Machine-learning estimates, not calculations

- film of hexagonal PdTe(10-10) on orthorhombic Cr<sub>3</sub>C<sub>2</sub>(101): ML-r2SCAN+rVV10 work of separation W<sub>sep</sub> 2.17 J/m^2
- I41/a SrMoO4(001) on C2/c Bi2Ti4O11(100): ML-r2SCAN+rVV10 work of separation W<sub>sep</sub> 0.27 J/m^2
- interface between Li(110) and Ni<sub>2</sub>B(101) (CuAl2 type): ML-r2SCAN+rVV10 (remark: this method has passed no lab check, and failed one on pairs that react) work of separation W<sub>sep</sub> 2.72 J/m^2
- film of tetragonal TaMoN(001) on cubic NaBr(100): ML-r2SCAN+rVV10 (remark: this method failed a lab check: work of separation) work of separation W<sub>sep</sub> 0.61 J/m^2
- film of orthorhombic Ir<sub>2</sub>Si(001) on bcc V(100): ML-r2SCAN+rVV10 work of separation W<sub>sep</sub> 5.56 J/m^2
- film of wurtz-stannite AgCd<sub>2</sub>GaS<sub>4</sub>(100) on cubic CaO(100): ML-r2SCAN+rVV10 work of separation W<sub>sep</sub> 0.71 J/m^2
- Fm-3m TiN(100) on Fd-3m PrMg2(110): ML-r2SCAN+rVV10 work of separation W<sub>sep</sub> 1.7 J/m^2
- film of tetragonal NbP(101) on fcc Co(111): ML-r2SCAN+rVV10 work of separation W<sub>sep</sub> 3.77 J/m^2
- film of tetragonal HfO<sub>2</sub>(101) on rhombohedral GeSb<sub>2</sub>Te<sub>4</sub>(0001): ML-r2SCAN+rVV10 work of separation W<sub>sep</sub> 0.38 J/m^2
- P3121 IrGe4(10-11) on P-3m1 HfSe2(0001): ML-r2SCAN+rVV10 (remark: this method failed a lab check: work of separation) work of separation W<sub>sep</sub> 0.35 J/m^2
- film of orthorhombic AgCuS(001) on antifluorite Na<sub>2</sub>O(111): ML-r2SCAN+rVV10 work of separation W<sub>sep</sub> 0.82 J/m^2
- film of cubic Fe<sub>3</sub>O<sub>4</sub>(100) on cubic ZnGa<sub>2</sub>O<sub>4</sub>(100): ML-r2SCAN+rVV10 (remark: this method failed a lab check: work of separation) work of separation W<sub>sep</sub> 2.44 J/m^2
- film of rutile IrO<sub>2</sub>(100) on cubic VN(100): ML-r2SCAN+rVV10 work of separation W<sub>sep</sub> 2.36 J/m^2
- C2/m Hf2Te(100) on R-3 ZnTiO3(10-14): ML-r2SCAN+rVV10 (remark: this method failed a lab check: work of separation) work of separation W<sub>sep</sub> 1.7 J/m^2
- P-6m2 WC(10-11) on Immm Rb2PtS2(001): ML-r2SCAN+rVV10 (remark: this method failed a lab check: work of separation) work of separation W<sub>sep</sub> 0.41 J/m^2
- film of hexagonal Re(10-11) on MAX-phase Zr<sub>2</sub>InN(10-10): ML-r2SCAN+rVV10 work of separation W<sub>sep</sub> 2.53 J/m^2
- film of tetragonal Ta<sub>2</sub>Ni(101) on B<sub>27</sub>-TiB(101): ML-r2SCAN+rVV10 work of separation W<sub>sep</sub> 5.41 J/m^2
- interface between Sr(111) and TiO2-terminated SrTiO<sub>3</sub>(001) (cubic perovskite type): ML-r2SCAN+rVV10 (remark: this method failed a lab check: a work of adhesion's change between two substrates) work of separation W<sub>sep</sub> 2.09 J/m^2
- film of orthorhombic SrSn(010) on C15 NdMg<sub>2</sub>(111): ML-r2SCAN+rVV10 work of separation W<sub>sep</sub> 1 J/m^2
- film of cubic LaRh<sub>2</sub>(100) on tetragonal FePt(100): ML-r2SCAN+rVV10 work of separation W<sub>sep</sub> 3.53 J/m^2
- film of ferroelectric orthorhombic ZrO<sub>2</sub>(100) on tetragonal SnO(001): ML-r2SCAN+rVV10 work of separation W<sub>sep</sub> 0.34 J/m^2
- film of tetragonal WB(001) on rhombohedral BiFeO<sub>3</sub>(11-20): ML-r2SCAN+rVV10 (remark: this method failed a lab check: work of separation) work of separation W<sub>sep</sub> 1.95 J/m^2
- film of fcc Ag(100) on orthorhombic YSi(010): ML-r2SCAN+rVV10 work of separation W<sub>sep</sub> 1.82 J/m^2
- film of pyrite-type PdAs<sub>2</sub>(100) on body-centered tetragonal In(101): ML-r2SCAN+rVV10 work of separation W<sub>sep</sub> 1.37 J/m^2